# Properties predicted by machine learning for known or invented materials

Within ML-r²SCAN+rVV10, CdCaSrSb$_2$ (Cmc2$_1$, no. 36) is found to have a Poisson's ratio of 0.239.
La$_3$Zn$_{11}$P$_3$Pt$_5$ (P2$_1$/m, no. 11) was studied in ML-DFT (r2SCAN), where its Poisson's ratio equals 0.332.
Within ML-DFT (r2SCAN), PtCuBi6 (P4/mmm) is found to have a Poisson's ratio of 0.409.
Within ML-r²SCAN+U, FeCu$_7$La$_6$Sr$_2$Se$_{20}$ (Pm, no. 6) is found to have a Poisson's ratio of 0.307.
Within ML-DFT (r2SCAN), Ca$_4$BAu$_{12}$O (P4bm, no. 100) is found to have a Poisson's ratio of 0.402.
Within ML-DFT (r2SCAN), La2Mo3O12 (Pbcn) is found to have a Poisson's ratio of 0.312.
Within ML-DFT (r2SCAN), Ni$_2$CaGe (P6$_3$/mmc, no. 194) is found to have a Poisson's ratio of 0.287.
Within ML-r²SCAN+rVV10, Ni$_2$Ca$_3$ (I4$_1$md, no. 109) is found to have a Poisson's ratio of 0.279.